| formula | space group | case | method | remark | total magnetic moment change ΔM upon vacancy formation [μB] |
|---|---|---|---|---|---|
| SnCdCo2Se3S | R32 | neutral Co vacancy defect (Vac_Co) | ML-DFT (r2SCAN) | - | 1.989 |
| Bi4Tl3Tm3S12 | Pnma | neutral S vacancy defect (Vac_S) | ML-r²SCANh | 4f moments left out | -0.002 |
| Y2NiHfO6 | P21/c | neutral O vacancy | ML-r²SCAN+U | - | 0.002 |
| GaZn6Mg8 | R-3 | neutral Mg vacancy defect (Vac_Mg) | ML-DFT (r2SCAN) | - | 0.003 |
| Ga7GeO12 | R-3 | neutral Ga vacancy defect (Vac_Ga) | ML-DFT (r2SCAN) | - | 0.016 |
| Ca6Ti20IrN27 | Fm-3m | neutral N vacancy | ML-DFT (r2SCAN) | - | 0.001 |
| Ga4Y3O9 | P-1 | neutral O vacancy defect (Vac_O) | ML-hybrid DFT (HSE06) | - | -0.003 |
| NaLiBiSbSe4 | P2/m | neutral Se vacancy | ML-r²SCAN+rVV10 | - | -0.002 |
| WSn3Lu4O8 | R-3m | neutral O vacancy defect (Vac_O) | ML-DFT (r2SCAN) | - | 0.002 |
| Al3Ta5C | P6_3/mcm | neutral Al vacancy defect (Vac_Al) | ML-DFT (r2SCAN) | - | 0.001 |
| Pd6CoFe3Mg9 | P4/mmm | neutral Fe vacancy defect (Vac_Fe) | ML-DFT (r2SCAN) | - | 1.769 |
| Ag6Ho2Ca3O | R-3m | neutral Ca vacancy defect (Vac_Ca) | ML-DFT (r2SCAN) | 4f moments left out | 0.002 |
| PuTl2Cs3O6 | C2/m | neutral O vacancy defect (Vac_O) | ML-DFT (r2SCAN) | - | 0.411 |
| Ga3Sr3PSi2O14 | P321 | neutral O vacancy defect (Vac_O) | ML-hybrid DFT (HSE06) | - | 0.004 |
| Sb2Ce13O24 | P-1 | neutral O vacancy defect (Vac_O) | ML-DFT (r2SCAN) | - | 0.068 |
| Y2SiO | Cmcm | neutral O vacancy defect (Vac_O) | ML-DFT (r2SCAN) | - | 0.006 |
| Ir2BaO6 | P-31m | neutral O vacancy defect (Vac_O) | ML-DFT (r2SCAN) | - | 0.025 |
| Zr3ScC | Pm-3m | neutral C vacancy defect (Vac_C) | ML-DFT (r2SCAN) | - | 0.001 |
| Mg5Te4S | I-4 | neutral S vacancy defect (Vac_S) | ML-r²SCAN+rVV10 | - | -0.002 |
| IrTeSe | P2_13 | neutral Se vacancy defect (Vac_Se) | ML-DFT (r2SCAN) | - | 0.003 |
| PdPt4Sc | F-43m | neutral Pt vacancy defect (Vac_Pt) | ML-DFT (r2SCAN) | - | -0.001 |
| Ag2ZrTeO6 | R-3 | neutral O vacancy | ML-hybrid DFT (HSE06) | - | 0.000 |
| Sc2GaAlO6 | P21/c | neutral O vacancy | ML-DFT (r2SCAN) | - | -0.001 |
| MoInAgO5 | C2/c | neutral O vacancy defect (Vac_O) | ML-DFT (r2SCAN) | - | 0.000 |